Output of a DFT surrogate

ML-PBEsol+SOC run on La₆CuAu₅ (Immm, no. 71) finished: bulk resistivity at room temperature = 46 micro-ohm cm
ML-GGA-PBEsol run on HoTcB₄ (P6/mmm, no. 191) finished: bulk resistivity at room temperature = 19 micro-ohm cm
ML-GGA-PBEsol run on Ni₅Mn₄ (I4/mmm, no. 139) finished: bulk resistivity at room temperature = 14 micro-ohm cm
ML-GGA-PBEsol run on Pd₂Ag₃Zn (P4/mmm, no. 123) finished: bulk resistivity at room temperature = 3.0 micro-ohm cm
ML-r2SCAN meta-GGA run on CaRu₂Ti₂ (I4/mmm, no. 139) finished: bulk resistivity at room temperature = 28 micro-ohm cm
ML-r2SCAN meta-GGA run on KCuGe (P213) finished: bulk resistivity at room temperature = 53 micro-ohm cm
ML-r2SCAN meta-GGA run on CuSb (R3̄m, no. 166) finished: bulk resistivity at room temperature = 11 micro-ohm cm
ML-r2SCAN meta-GGA run on Ni3PtZn4 (Pmmm) finished: bulk resistivity at room temperature = 4.4 micro-ohm cm
ML-r2SCAN meta-GGA run on La3Ho9Al8Ir8 (Immm) finished: bulk resistivity at room temperature = 139 micro-ohm cm
ML-GGA-PBEsol run on Zn₃Ge₄O (R3̄m, no. 166) finished: bulk resistivity at room temperature = 51 micro-ohm cm
ML-GGA-PBEsol run on KTi₄Mo₂N₇ (P3̄m1, no. 164) finished: bulk resistivity at room temperature = 55 micro-ohm cm
ML-PBEsol+SOC run on MgSb₂Pt₁₀F (P4/mmm, no. 123) finished: bulk resistivity at room temperature = 47 micro-ohm cm
ML-r2SCAN meta-GGA run on CuPdPb₂ (C2, no. 5) finished: bulk resistivity at room temperature = 26 micro-ohm cm
ML-r2SCAN meta-GGA run on RbTi5N6 (P-3m1) finished: bulk resistivity at room temperature = 67 micro-ohm cm
ML-GGA-PBEsol run on Tb₃Mg₆ZrHg₁₂Pd₂ (P4/mmm, no. 123) finished: bulk resistivity at room temperature = 25 micro-ohm cm
ML-r2SCAN meta-GGA run on HoCo₂B₂ (I4/mmm, no. 139) finished: bulk resistivity at room temperature = 12 micro-ohm cm
ML-r2SCAN meta-GGA run on La₂PtGe₂ (I4₁md, no. 109) finished: bulk resistivity at room temperature = 135 micro-ohm cm
ML-r2SCAN meta-GGA run on Fe₂SbTe₃ (P2₁, no. 4) finished: bulk resistivity at room temperature = 83 micro-ohm cm
ML-r2SCAN meta-GGA run on Ca2Cu6Be (Fm-3m) finished: bulk resistivity at room temperature = 10 micro-ohm cm
ML-PBEsol+SOC run on HfZr₂Mn₂Zn₄ (P222, no. 16) finished: bulk resistivity at room temperature = 109 micro-ohm cm
ML-r2SCAN meta-GGA run on Tl₃Zn₂ (C2/c, no. 15) finished: bulk resistivity at room temperature = 47 micro-ohm cm
ML-GGA-PBEsol run on CeMgTi₃Zn₉ (P3̄1m, no. 162) finished: bulk resistivity at room temperature = 81 micro-ohm cm
ML-r2SCAN meta-GGA run on La₃Pt₂Cu (Pnma, no. 62) finished: bulk resistivity at room temperature = 134 micro-ohm cm
ML-r2SCAN meta-GGA run on La3IrIn (Cmmm) finished: bulk resistivity at room temperature = 144 micro-ohm cm
ML-GGA-PBEsol run on Co₁₁Si₂₈ (P1̄, no. 2) finished: bulk resistivity at room temperature = 26 micro-ohm cm
ML-r2SCAN meta-GGA run on CaCd2 (P63/mmc) finished: bulk resistivity at room temperature = 19 micro-ohm cm
ML-PBEsol+SOC run on NbGa₃Fe₆Ru₆ (I4/mmm, no. 139) finished: bulk resistivity at room temperature = 44 micro-ohm cm
ML-r2SCAN meta-GGA run on TiWSi (Pnma, no. 62) finished: bulk resistivity at room temperature = 33 micro-ohm cm
ML-r2SCAN meta-GGA run on MgHfPd₃ (C2/m, no. 12) finished: bulk resistivity at room temperature = 21 micro-ohm cm
ML-r2SCAN meta-GGA run on Nb₂S₃ (C2/m, no. 12) finished: bulk resistivity at room temperature = 180 micro-ohm cm
ML-r2SCAN meta-GGA run on CaAg₂ (Imma, no. 74) finished: bulk resistivity at room temperature = 8 micro-ohm cm
ML-PBEsol+SOC run on Cu₉Sb₂AsS₁₂ (Pm, no. 6) finished: bulk resistivity at room temperature = 82 micro-ohm cm